A fitted model's guesses for known or invented materials

Within ML-r2SCAN, Ga2Sm2CaO7 (No. 47) is found to have a bulk elastic modulus of 173 GPa.

Within ML-r2SCAN, a (011) slab of barium manganite (No. 63) is found to have a γ_surf of 0.7 J/m2.

a V3Pd contact on GaN (10-10) was studied in ML-r2SCAN with HSE06 band edges (remark: this method failed a lab check), where its φBn equals 0.7 eV.

Within ML-r2SCAN, the (100) surface of Pb7In16HfO40 (Fmm2) is found to have a γ_surf of 1.0 J/m2.

the β-AlGaO3/β-Ga2O3 heterojunction, pseudomorphic on β-Al1.5In0.5O3(001) was studied in an ML model of a dielectric-dependent hybrid with spin–orbit coupling (remark: this method failed a lab check), where its valence band lineup (β-AlGaO3 measured from β-Ga2O3) equals -0.1 eV.

Within ML-r2SCAN+rVV10, a W2C (111)/ZnTe (100) junction (remark: this method failed a lab check) is found to have a work of separation of 2.2 J/m2.

Sr5BaGeSbBr5 (No. 12) was studied in ML-r2SCAN+rVV10, where its bulk elastic modulus equals 25 GPa.

Within ML-r2SCAN, HfCu2K2Se4 (No. 25) is found to have an electronic dielectric constant of 5.3.

Within ML-r2SCAN, Ag on GaN(000-1) is found to have an interfacial energy of 1.7 J/m2.

a Li3NbO4 (100)/PbSe (100) stack was studied in ML-r2SCAN+rVV10 with HSE06 band edges, where its valence band lineup (Li3NbO4 measured from PbSe) equals -3.2 eV.

the amorphous SiO2/HfO2 interface modified by an oxide layer of 75 at.% La and 25 at.% Ag on a cation basis was studied in ML-r2SCAN (remark: a learned potential made the glass; this method failed a lab check; the HfO2 is largely crystalline), where its ΔVt equals -0.82 V.

Within ML-r2SCAN+rVV10 with HSE06 band edges, a vacant In site in In3Te4Br (No. 8) (optimal growth conditions for forming the defect) (remark: further charges may be stable) is found to have a formation energy for EF in the middle of the band gap of 1.3 eV.

C9H10Br2N2 (No. 2) was studied in ML-HSE06, where its estimated energy band gap equals 3.6 eV.

Ga7Ge2P7 (No. 160) was studied in ML-HSE06, where its estimated energy band gap equals 1.0 eV.

Within ML-HSE06, a (10-11) slab of MgCu2Te2 (No. 166) (from the bulk band edges) is found to have a VBM depth below vacuum of 4.8 eV.

Within ML-r2SCAN+rVV10, Pa2RbFrTe6 (No. 225) is found to have a shear modulus G of 19 GPa.

Within ML-r2SCAN, Pd3CoIn4Al2O6 (No. 1) is found to have an estimated energy band gap of 0.0 eV.

Zn-site Li in CdZnTeSe (No. 160) was studied in ML-HSE06 (remark: further charges may be stable), where its (0/−1) charge transition level above the VBM equals 0.0 eV.

Within ML-r2SCAN+rVV10, In5Nb2O11 (No. 72) is found to have an estimated energy band gap of 0.0 eV.

Within ML-r2SCAN+U, the tungsten–nickel anti-site defect pair in nickel(II) tungstate (No. 13) (charge: 0) is found to have a formation energy of a close antisite pair of 4.1 eV.

Within ML-r2SCAN+rVV10, Mg3Ca3S2O4 (No. 11) (remark: without LO-TO splitting) is found to have a top zone-centre optical mode of 617 cm⁻¹.

InSr6BAs6 (No. 164) was studied in ML-HSE06, where its estimated energy band gap equals 0.9 eV.

A (311) slab of ZnCuPdNi (No. 216) was studied in ML-r2SCAN, where its γ_surf equals 1.8 J/m2.

Within ML-r2SCAN, ZnPd6La2B (No. 166) is found to have a Drude plasma frequency of 3.0 eV.